Estimated by a model fitted to DFT

We ran surrogate r²SCAN+rVV10 on Ba(110) on a CaSnO3(001) (orthorhombic perovskite type) substrate (remark: this method failed a lab check: a work of adhesion's change between two substrates) and found that its ideal work of separation is 2.49 J/m2. We ran surrogate r²SCAN+rVV10 on a cubic TbHg(111)/orthorhombic RuP2(010) junction (remark: this method failed a lab check: work of separation) and found that its ideal work of separation is 2.79 J/m2.